ML-DFT-r2SCAN gives a neutral Ba vacancy in Ba4Sr2Si2Ge in C222_1 (Ba-rich) a formation energy of 1.59 eV. ML-DFT-r2SCAN gives a neutral Fe vacancy in FeZn5Rh2 in I4/mmm (Fe-rich) a formation energy of 0.20 eV. ML-DFT-r2SCAN gives the Sc_Ba + Ba_Sc antisite pair in NaBaScWO6 in F-43m (charge: 0) an energy to exchange two nearby atoms of 4.21 eV. ML-r2SCAN with HSE06 band edges predicts that Br on Se's site in MgMo3Se4 in P-1 (remark: further charges may be stable) has a transition level above valence band (+1/0) of 1.43 eV. ML-DFT-r2SCAN predicts that a-SiO2/(Li,Pr)O_x/a-HfO2 (Li:Pr = 50:50 in the interlayer) (remark: a learned potential made the glass; this method failed a lab check; the HfO2 is largely crystalline) has a threshold shift of -0.754 V. ML-r2SCAN+rVV10 gives C7H4Ag3O5Sb in P2_1/c a hole mass of 2.83 m_e. ML-DFT-r2SCAN predicts that Hf3Ti3Nb6N10 in C2 has a shear modulus of 161 GPa. ML-r2SCAN+rVV10 with HSE06 band edges gives Mg on Na's site in Na2Se in Fm-3m (in the growth that favours it most) (remark: further charges may be stable) a formation energy with Fermi level in mid gap of -0.58 eV. ML-DFT-r2SCAN predicts that high-temperature hexagonal BaAl2O4 (remark: without LO-TO splitting) has a highest zone-center phonon frequency of 937 cm-1. ML-DFT-r2SCAN predicts that Sc2Zn2Ga3 in Cmcm has a formation energy of -0.49 eV/atom. ML-DFT-r2SCAN predicts that Zr6Rh5Pt in Immm has a plasma frequency of 5.13 eV. ML-r2SCAN+rVV10 gives NiSi2(111)/monolayer PtS2 a unrelaxed work of separation of 0.73 J/m². ML-DFT-r2SCAN predicts that CsSb(SO4)2 in P2_12_12_1 has a mean electron effective mass of 3.9 m_e. ML-r2SCAN+U gives Ca2MnZnPtO8 in P1 a shear modulus of 52 GPa. ML-r2SCAN with HSE06 band edges gives a K vacancy in K2Na4S3O12 in P4_2nm (remark: further charges may be stable) a transition level above valence band (0/-1) of 1.66 eV. ML-DFT-r2SCAN gives Y2IrCuSb4 in Amm2 a bulk modulus of 86 GPa.